Surrogate-model predictions for materials that may not exist (not calculations)

Sr3PmRhO6 (strontium promethium rhodium oxide) (space group R-3c), at 300 kelvin / ML-r²SCAN / isotopically pure lattice thermal conductivity: 4.8 W/(m K)
Li4CdGe2S7 (space group P-4) / ML-r²SCAN / mean lattice thermal conductivity with one isotope of each element at 300 K by the Boltzmann equation in r2SCAN: 4.4 W/(m K)
Sn3GeS8 (space group P-4) / ML-r²SCAN / mean lattice thermal conductivity with one isotope of each element at 300 K by the Boltzmann equation in r2SCAN: 2.92 W/(m K)
LiMg2AlS4 (lithium magnesium aluminum sulfide) (space group I-42m), at 300 kelvin / ML-r²SCAN+rVV10 / isotopically pure lattice thermal conductivity: 17.5 W/(m K)
AgCd2InO4 (silver cadmium indium oxide) (space group Cm), at 300 kelvin / ML-r²SCAN / isotopically pure lattice thermal conductivity: 2.56 W/(m K)
MgInPSe (space group R3m) / ML-r²SCAN / mean lattice thermal conductivity with one isotope of each element at 300 K by the Boltzmann equation in r2SCAN: 20.0 W/(m K)
InCu6Ta7O22 (space group C2), temperature: 300 / ML-r²SCAN / mean lattice thermal conductivity with one isotope of each element at 300 K by the Boltzmann equation in r2SCAN: 1.46 W/(m K)
CaZn7O8 (calcium zinc oxide) (space group P3m1) / ML-r²SCAN / mean lattice thermal conductivity with one isotope of each element at 300 K by the Boltzmann equation in r2SCAN: 13.8 W/(m K)
In2TeS (space group P-6m2), at 300 kelvin / ML-r²SCAN+rVV10 / isotopically pure lattice thermal conductivity: 5.8 W/(m K)
Ca3Hf4GaPd2RhO18 (space group P-1), at 300 K / ML-r²SCAN / isotopically pure lattice thermal conductivity: 3.5 W/(m K)
Cu2MnSnSe2S2 (space group C2) / ML-r²SCAN / mean lattice thermal conductivity with one isotope of each element at 300 K by the Boltzmann equation in r2SCAN: 4.9 W/(m K)
SrLaMgNbO6 (space group I-4), at 300 kelvin / ML-r²SCAN / isotopically pure lattice thermal conductivity: 2.87 W/(m K)
NaGeSbTe3 (space group P3m1) / ML-r²SCAN+rVV10 / mean lattice thermal conductivity with one isotope of each element at 300 K by the Boltzmann equation in r2SCAN: 0.96 W/(m K)
FrNa2SbS4 (space group I-42m), at 300 kelvin / ML-r²SCAN / isotopically pure lattice thermal conductivity: 0.70 W/(m K)
InMoO4 (indium molybdenum oxide) (space group P21/c), at 300 kelvin / ML-r²SCAN+U / isotopically pure lattice thermal conductivity: 6.7 W/(m K)
Cs2AgNbS4 (space group Fddd), at 300 K / ML-r²SCAN+rVV10 / isotopically pure lattice thermal conductivity: 0.50 W/(m K)
Cs2MnU3O11 (space group R-3c), at 300 K / ML-r²SCAN+U / isotopically pure lattice thermal conductivity: 2.10 W/(m K)
MgGa2SiN4 (space group Pnma) / ML-r²SCAN+rVV10 / mean lattice thermal conductivity with one isotope of each element at 300 K by the Boltzmann equation in r2SCAN: 62 W/(m K)
Al3V2SbO14 (space group P21), at 300 kelvin / ML-r²SCAN+U / isotopically pure lattice thermal conductivity: 4.9 W/(m K)
Zn2MnTaO6 (zinc manganese tantalum oxide) (space group P1), at 300 kelvin / ML-r²SCAN+U / isotopically pure lattice thermal conductivity: 4.1 W/(m K)
SnTaNbO6 (tin tantalum niobium oxide) (space group Cc), temperature: 300 / ML-r²SCAN / mean lattice thermal conductivity with one isotope of each element at 300 K by the Boltzmann equation in r2SCAN: 1.88 W/(m K)
W2Se3S (space group P-6m2), temperature: 300 / ML-r²SCAN+rVV10 / mean lattice thermal conductivity with one isotope of each element at 300 K by the Boltzmann equation in r2SCAN: 66 W/(m K)
HfCl4 (space group I41/a), at 300 K / ML-r²SCAN+rVV10 / isotopically pure lattice thermal conductivity: 0.84 W/(m K)
K3TlMg2Si2Te8 (space group P222), temperature: 300 / ML-r²SCAN / mean lattice thermal conductivity with one isotope of each element at 300 K by the Boltzmann equation in r2SCAN: 0.36 W/(m K)